Task: estimate the ML-r2SCAN meta-GGA result for the (010) facet of monoclinic scandium borate (ScBO3) in C2/c, no. 15.
Answer: valence band maximum below the vacuum level 7.08 eV

Task: estimate the ML-r2SCAN+rVV10 with HSE06 band edges result for Pmmn Ag3Sn(001) on I-42m Cu2CdGeTe4(001) (remark: this method failed a lab check).
Answer: φBn 0.11 eV

Task: estimate the ML-r2SCAN+U result for Mg3MnO2(BO3)2 in C2/m (at 300 K).
Answer: kL (no isotope scattering) 23.0 W/(m K)

Q: What does ML-r2SCAN+rVV10 give for orthorhombic niobium dioxide chloride (NbO2Cl) in Pnma, no. 62?
A: The CBM effective mass is 1.06 mₑ.

Q: What does ML-HSE06 hybrid DFT give for Er vacancy in C4H14ClErO9 in C2/c (remark: further charges may be stable; 4f levels left out)?
A: The (0/+) donor level above the valence band is 1.30 eV.

Q: What does ML-r2SCAN with HSE06's shift give for amorphous As19Se60Te21 (remark: a learned potential made the glass; this method failed a lab check)?
A: The predicted Tauc bandgap Eg is 1.08 eV.

Task: estimate the ML-r2SCAN+U and HSE06 result for rhombohedral Y2MgCoO6 in R-3, no. 148.
Answer: high-frequency relative permittivity 5.06

Task: estimate the ML-r2SCAN and r2SCAN+rVV10 result for tetragonal CuCdGaS3 in I-42d, no. 122.
Answer: low-frequency dielectric constant 9.8

Task: estimate the ML model of the study of adsorption in HSE06 (starting from r2SCAN's structures) result for the (111) facet of tetragonal Y3Ru2Ir in P4/mmm, no. 123.
Answer: H adsorption energy (HSE06) -1.27 eV

Q: What does ML-r2SCAN meta-GGA give for the crystalline Ru3Ba/amorphous HfO2 interface (remark: a learned potential made the glass; this method failed a lab check)?
A: The effective work function is 3.48 eV.

Q: What does ML-r2SCAN, quasi-harmonic to first order give for trigonal Sr3B4IrW in P3m1, no. 156?
A: The r2SCAN-calculated average linear thermal expansivity at T = 300 K is 9.3 ppm/K.

Task: estimate the ML-r2SCAN meta-GGA result for Hg2Pt2O7 in P-3m1.
Answer: average linear thermal expansivity at T = 300 K 7.4 ppm/K